ML estimates for materials that may not exist

ML-r2SCAN+rVV10 run on F-43m YNiSb(110) on Fm-3m NaI(110) (remark: this method failed a lab check) finished: separation work = 0.83 J m-2
an ML model of a learned potential run on a-La21Al7.6Si6.5Ti3O61.9 finished: mass density (ρ) = 4.96 g/cc